# A fitted model's guesses for known or invented materials

NiPdHfGe [F-43m] by ML-DFT-r2SCAN => absorption cross section per unit volume of a small sphere in water from 700 to 1350 nm 5.24 μm²/μm³
Sb8SiCo4O3 [R-3m] by ML-DFT-r2SCAN => absorption cross section per unit volume of a small sphere in water from 700 to 1350 nm 3.88 μm²/μm³
Ni6MoSc [Pmm2] by ML-DFT-r2SCAN => absorption cross section per unit volume of a small sphere in water from 700 to 1350 nm 3.14 μm²/μm³
Al2MnNb [P4/mmm] by ML-DFT-r2SCAN => absorption cross section per unit volume of a small sphere in water from 700 to 1350 nm 4.89 μm²/μm³
CdNi4SbBi2 [P4/mmm] by ML-DFT-r2SCAN => absorption cross section per unit volume of a small sphere in water from 700 to 1350 nm 5.46 μm²/μm³
Al9Ir4Y11 [Cmmm] by ML-DFT-r2SCAN => absorption cross section per unit volume of a small sphere in water from 700 to 1350 nm 5.35 μm²/μm³
CuPdSr3 [I-43m] by ML-DFT-r2SCAN => absorption cross section per unit volume of a small sphere in water from 700 to 1350 nm 7.82 μm²/μm³
AuRh3La2Si4 [Pm] by ML-DFT-r2SCAN => absorption cross section per unit volume of a small sphere in water from 700 to 1350 nm 6.55 μm²/μm³
Ta3CaSe6 [P6_3/mcm] by ML-DFT-r2SCAN => absorption cross section per unit volume of a small sphere in water from 700 to 1350 nm 1.18 μm²/μm³
BiSn3Ga4Sr2 [P-4m2] by ML-DFT-r2SCAN => absorption cross section per unit volume of a small sphere in water from 700 to 1350 nm 4.21 μm²/μm³
NbSc6Sb2 [P-62m] by ML-DFT-r2SCAN => absorption cross section per unit volume of a small sphere in water from 700 to 1350 nm 5.04 μm²/μm³
RhAg6In7Ca2Ba4 [P2_12_12_1] by ML-DFT-r2SCAN => absorption cross section per unit volume of a small sphere in water from 700 to 1350 nm 5.56 μm²/μm³